Predictions of a model fitted to DFT for materials that may not exist (not calculations):

bismuth ruthenium telluride (BiRuTe) [P21/c, No. 14] by ML-r2SCAN meta-GGA => high-frequency dielectric constant 25
Ba0.5Pb0.5Hf0.25Sn0.75O3/BaTiO3 heterostructure on KTaO3(001) by an ML model of a dielectric-dependent hybrid+SOC (remark: this method failed a lab check) => conduction band lineup (second layer measured from the first layer) -0.9 eV
Be2GeHfAs4 [I-4, No. 82], pair of Ge_Hf and Hf_Ge antisite defects, charge: 0 by ML-r2SCAN meta-GGA => defect formation energy E_form of a closely spaced antisite pair 0.4 eV
scandium chromium molybdenum nitride (Sc5Cr2Mo3N15) [I4/mmm, No. 139] by ML-r2SCAN meta-GGA => ΔHf -0.9 eV atom⁻¹
tantalum molybdenum carbide (TaMoC) [P21/m, No. 11] by ML-r2SCAN meta-GGA => bulk elastic modulus 288 GPa
barium platinum oxide (Ba4PtO6) [R-3c, No. 167], (01-12) surface plane, from the bulk band edges by ML-HSE06 hybrid DFT => VBM depth below vacuum 2.4 eV
EuSbAlO4 [P212121, No. 19] by ML-r²SCAN, quasi-harmonic to first order => mean linear thermal expansion coefficient at 300 K from r2SCAN 10 ppm/K
sodium magnesium palladium hydride (Na2MgPdH6) [P4/mmm, No. 123], (001) surface plane by ML-r2SCAN meta-GGA => E_vac − EF 3.0 eV
amorphous Y–Zn–Pb–Ga–O (14.7 at.% Y, 12.1 at.% Zn, 11.2 at.% Pb, 6.7 at.% Ga and 55.4 at.% O) by ML-r²SCAN+rVV10 (remark: a learned potential made the glass) => Young's modulus E 66 GPa
BaNiO2 [I-42d], (103) surface, from the bulk band edges by ML-HSE06 hybrid DFT => VBM depth below vacuum 4.8 eV
TiGe2 contact on GaP (110) by ML-r2SCAN meta-GGA => interface energy E_int 0.9 J/m²
amorphous Sn–Ga–Zn–O (28.6 at.% Sn, 3.5 at.% Ga, 2.8 at.% Zn and 65.2 at.% O) by ML-r²SCAN+rVV10 (remark: a learned potential made the glass) => mass density ρm 6.4 g/cm³